{"compound": "orthorhombic Ti9Se2(010) on orthorhombic ScAlN2(100) [wurtzite (11-20)], fit 2", "method": "ML-r2SCAN+rVV10 with HSE06 band edges", "remark": "this method failed a lab check", "electron barrier [eV]": 1.57}
{"compound": "P4/nmm PaAs2(101) on C2/c Nd2SiO5(11-1)", "method": "ML-r2SCAN+rVV10 with HSE06 band edges", "remark": "this method failed a lab check; 4f levels left out", "electron barrier [eV]": 2.49}
{"compound": "cubic YMg(110) on cubic CaS(100)", "method": "ML-r2SCAN+rVV10 with HSE06 band edges", "remark": "this method failed a lab check", "electron barrier [eV]": 0.27}
{"compound": "cubic ThN(111) on M'-type GdTaO4(11-1)", "method": "ML-r2SCAN+rVV10 with HSE06 band edges", "remark": "this method failed a lab check; 4f levels left out", "electron barrier [eV]": 0.96}
{"compound": "cubic LaCd(100) on tetragonal CdSiAs2(101)", "method": "ML-r2SCAN+rVV10 with HSE06 band edges", "remark": "this method failed a lab check", "electron barrier [eV]": 0.52}
{"compound": "Pnma PdGe(011) on P63mc AlN(11-20)", "method": "ML-r2SCAN+rVV10 with HSE06 band edges", "remark": "this method failed a lab check", "electron barrier [eV]": 2.82}
{"compound": "P63/mmc PdTe(10-10) on Fd-3m C(110)", "method": "ML-r2SCAN+rVV10 with HSE06 band edges", "remark": "this method failed a lab check", "electron barrier [eV]": 3.92}
{"compound": "cubic SrHg(111) on orthorhombic Sr2Sn(100)", "method": "ML-r2SCAN+rVV10 with HSE06 band edges", "remark": "this method failed a lab check", "electron barrier [eV]": 0.25}
{"compound": "rhombohedral Pt2Te3(0001) on tetragonal BaMoO4(001)", "method": "ML-r2SCAN+rVV10 with HSE06 band edges", "remark": "this method failed a lab check", "electron barrier [eV]": 2.13}
{"compound": "cubic TmMg(110) on orthorhombic BiVO4(010)", "method": "ML-r2SCAN+rVV10 with HSE06 band edges", "remark": "this method failed a lab check; 4f levels left out", "electron barrier [eV]": 0.31}
{"compound": "hexagonal YSi2(10-10) on orthorhombic K2Se3(110), fit 3", "method": "ML-r2SCAN+rVV10 with HSE06 band edges", "remark": "this method failed a lab check", "electron barrier [eV]": 0.72}
{"compound": "tetragonal Mo3B2(201) on cubic Na2S(111)", "method": "ML-r2SCAN+rVV10 with HSE06 band edges", "remark": "this method failed a lab check", "electron barrier [eV]": 0.72}
{"compound": "hexagonal Re(0001) on cubic Mg2Sn(110)", "method": "ML-r2SCAN+rVV10 with HSE06 band edges", "remark": "this method failed a lab check", "electron barrier [eV]": -0.07}
{"compound": "Cu3Au-type NbIr3(100) on cubic CaF2(111), fit 3", "method": "ML-r2SCAN+rVV10 with HSE06 band edges", "remark": "this method failed a lab check", "electron barrier [eV]": 3.14}
{"compound": "face-centered cubic Pt(111) on cubic InSb(100)", "method": "ML-r2SCAN+rVV10 with HSE06 band edges", "remark": "this method failed a lab check", "electron barrier [eV]": 0.00}
{"compound": "tetragonal NbP(001) on PbFCl-type LaSF(001)", "method": "ML-r2SCAN+rVV10 with HSE06 band edges", "remark": "this method failed a lab check", "electron barrier [eV]": -0.12}
{"compound": "cubic ZrMo2(110) on grossite CaAl4O7(100)", "method": "ML-r2SCAN+rVV10 with HSE06 band edges", "remark": "this method failed a lab check", "electron barrier [eV]": 1.13}
{"compound": "hexagonal TaSi2(10-11) on SiC(110) [F-43m]", "method": "ML-r2SCAN+rVV10 with HSE06 band edges", "remark": "this method failed a lab check", "electron barrier [eV]": 0.58}
{"compound": "P4/mmm TiAl(001) on Fm-3m K2S(110), fit 2", "method": "ML-r2SCAN+rVV10 with HSE06 band edges", "remark": "this method failed a lab check", "electron barrier [eV]": 0.17}
{"compound": "cubic TmAu(110) on rock-salt NiO(100)", "method": "ML-r2SCAN+rVV10 with HSE06 band edges", "remark": "this method failed a lab check; 4f levels left out", "electron barrier [eV]": 2.27}
{"compound": "hexagonal Co(0001) on hexagonal SrIn2P2(0001)", "method": "ML-r2SCAN+rVV10 with HSE06 band edges", "remark": "this method failed a lab check", "electron barrier [eV]": 0.97}
{"compound": "cubic TiN(100) on tetragonal AgGaSe2(103)", "method": "ML-r2SCAN+rVV10 with HSE06 band edges", "remark": "this method failed a lab check", "electron barrier [eV]": 0.41}
{"compound": "cubic MgAu(110) on trigonal CaCd2As2(0001)", "method": "ML-r2SCAN+rVV10 with HSE06 band edges", "remark": "this method failed a lab check", "electron barrier [eV]": 0.66}
{"compound": "monoclinic TaSb2(20-1) on monoclinic Cu2GeS3(010)", "method": "ML-r2SCAN+rVV10 with HSE06 band edges", "remark": "this method failed a lab check", "electron barrier [eV]": 0.56}
{"compound": "hexagonal Ru(10-11) on rhombohedral Sb2Te3(0001)", "method": "ML-r2SCAN+rVV10 with HSE06 band edges", "remark": "this method failed a lab check", "electron barrier [eV]": -0.16}
{"compound": "cubic LaPd3(111) on α-B6O(10-11), fit 2", "method": "ML-r2SCAN+rVV10 with HSE06 band edges", "remark": "this method failed a lab check", "electron barrier [eV]": 1.65}
{"compound": "P6422 TaSi2(0001) on Pm-3m Ca3SnO(110)", "method": "ML-r2SCAN+rVV10 with HSE06 band edges", "remark": "this method failed a lab check", "electron barrier [eV]": 0.60}
{"compound": "cubic Ta3Al2C(100) on cubic C(111)", "method": "ML-r2SCAN+rVV10 with HSE06 band edges", "remark": "this method failed a lab check", "electron barrier [eV]": 4.12}
{"compound": "hexagonal C(0001) on InSe(0001) [P-6m2]", "method": "ML-r2SCAN+rVV10 with HSE06 band edges", "remark": "this method failed a lab check", "electron barrier [eV]": 0.01}
{"compound": "body-centered cubic Li(111) on rhombohedral AlF3(0001)", "method": "ML-r2SCAN+rVV10 with HSE06 band edges", "remark": "this method failed a lab check", "electron barrier [eV]": 1.99}
{"compound": "tetragonal NbRu(101) on hexagonal InN(11-20)", "method": "ML-r2SCAN+rVV10 with HSE06 band edges", "remark": "this method failed a lab check", "electron barrier [eV]": -0.81}
{"compound": "Pm-3m SmRh(100) on I-42d MgGeAs2(001)", "method": "ML-r2SCAN+rVV10 with HSE06 band edges", "remark": "this method failed a lab check; 4f levels left out", "electron barrier [eV]": 0.74}